# Surrogate-model predictions (not first-principles results)

When amorphous HfO2–MgO–ZrO2 (65 mol% HfO2, 22 mol% MgO, 13 mol% ZrO2) is calculated with ML-r2SCAN with HSE06's shift (remark: a learned potential made the glass; this method failed a lab check), the predicted Tauc gap is 5.46 eV.

When amorphous Zr72Si22Y6 oxide is calculated with ML-r2SCAN with HSE06's shift (remark: a learned potential made the glass; this method failed a lab check), the predicted Tauc gap is 5.29 eV.

We ran ML-r2SCAN with HSE06's shift on amorphous In57Te32Se11 (at.%) (remark: a learned potential made the glass; this method failed a lab check) and found that its predicted Tauc gap is 0.40 eV.

We ran ML-r2SCAN with HSE06's shift on amorphous Ge23Sb32Te45 (at.%) (remark: a learned potential made the glass; this method failed a lab check) and found that its predicted Tauc gap is 0.41 eV.

We ran ML-r2SCAN with HSE06's shift on amorphous Si68B26Al6 oxide (remark: a learned potential made the glass; this method failed a lab check) and found that its predicted Tauc gap is 7.94 eV.

We ran ML-r2SCAN with HSE06's shift on amorphous ZrO2–TiO2–SrO (65 mol% ZrO2, 23 mol% TiO2, 12 mol% SrO) (remark: a learned potential made the glass; this method failed a lab check) and found that its predicted Tauc gap is 4.51 eV.

We ran ML-r2SCAN with HSE06's shift on amorphous Si28Sn21Te51 (remark: a learned potential made the glass; this method failed a lab check) and found that its predicted Tauc gap is 0.82 eV.

When amorphous P11Te38Se51 (at.%) is calculated with ML-r2SCAN with HSE06's shift (remark: a learned potential made the glass; this method failed a lab check), the predicted Tauc gap is 0.85 eV.

We ran ML-r2SCAN with HSE06's shift on amorphous SiO2–BaO–Al2O3 (62.1 mol% SiO2, 32.6 mol% BaO, 5.3 mol% Al2O3) (remark: a learned potential made the glass; this method failed a lab check) and found that its predicted Tauc gap is 6.20 eV.

We ran ML-r2SCAN with HSE06's shift on amorphous Al54Si46 oxynitride with 50% N (remark: a learned potential made the glass; this method failed a lab check) and found that its predicted Tauc gap is 4.92 eV.

When amorphous Si54Mg35Ta11 oxide is calculated with ML-r2SCAN with HSE06's shift (remark: a learned potential made the glass; this method failed a lab check), the predicted Tauc gap is 5.63 eV.

We ran ML-r2SCAN with HSE06's shift on amorphous Nb2O5–CaO–SiO2 (62.6 mol% Nb2O5, 22.8 mol% CaO, 14.6 mol% SiO2) (remark: a learned potential made the glass; this method failed a lab check) and found that its predicted Tauc gap is 4.29 eV.

We ran ML-r2SCAN with HSE06's shift on amorphous La0.42Ta0.36Al0.22O1.49N0.24 (remark: a learned potential made the glass; this method failed a lab check) and found that its predicted Tauc gap is 4.19 eV.

When amorphous Si0.63Ta0.37O1.54N0.43 is calculated with ML-r2SCAN with HSE06's shift (remark: a learned potential made the glass; this method failed a lab check), the predicted Tauc gap is 3.97 eV.

When amorphous Ta2O5–La2O3–SiO2 (53.4 mol% Ta2O5, 19 mol% La2O3, 27.6 mol% SiO2) is calculated with ML-r2SCAN with HSE06's shift (remark: a learned potential made the glass; this method failed a lab check), the predicted Tauc gap is 4.92 eV.

We ran ML-r2SCAN with HSE06's shift on amorphous Mg87Al9Zr4 oxide (remark: a learned potential made the glass; this method failed a lab check) and found that its predicted Tauc gap is 4.53 eV.